Machine-learning estimates, not calculations

Formula & Functional & Remark & Work of separation [J/m²] \\
\hline
Pm-3m Ni3Si(111) on Pm-3m FeNi3(100) & ML-r2SCAN+rVV10 & - & 4.58 \\
Al(111)–rhombohedral trifluoride-structured AlF3(10−10) interface & ML-r2SCAN+rVV10 & this method failed a lab check: a work of adhesion's change between two substrates & 0.29 \\
P63/mmc Ti2GaN(0001) on Cmcm Ca3VN3(100) & ML-r2SCAN+rVV10 & this method failed a lab check: work of separation & 1.66 \\
NbSe2(0001) (P6_3/mmc)/PtGe2(110) (Pnnm) & ML-r2SCAN+rVV10 & - & 0.62 \\
CoAl(110)–valentinite-structured Sb2O3(100) interface & ML-r2SCAN+rVV10 & this method failed a lab check: a work of adhesion's change between two substrates & 0.69 \\
YZn(110) (Pm-3m)/Zn2V2O7(110) (C2/m) & ML-r2SCAN+rVV10 & this method failed a lab check: work of separation & 2.26 \\
Ti5Si3(10-10) (P6_3/mcm)/CuBS2(101) (I-42d) & ML-r2SCAN+rVV10 & this method failed a lab check: work of separation & 2.83 \\
SmSI(0001) (R-3m)/Sc2Se3(001) (Fddd) & ML-r2SCAN+rVV10 & - & 0.26 \\
LaN(100) (Fm-3m)/GaSe(0001) (P-6m2) & ML-r2SCAN+rVV10 & - & 0.48 \\
P63/mmc Pt2Si3(0001) on Fm-3m K2SnCl6(110) & ML-r2SCAN+rVV10 & this method failed a lab check: work of separation & 0.46 \\
Sr(111)–molybdenum disilicide-structured MoSi2(001) interface & ML-r2SCAN+rVV10 & this method has passed no lab check, and failed one on pairs that react & 2.23 \\
Ti3AlN(110) (Pm-3m)/Ca3WO6(10-1) (P2_1/c) & ML-r2SCAN+rVV10 & this method failed a lab check: work of separation & 2.83 \\